A fitted model's guesses for materials that may not exist (not first-principles results)

We ran ML-r2SCAN meta-GGA on the (01-18) surface of YCu$_3$O$_3$ (space group No. 167) and found that its surface energy is 0.77 J/m².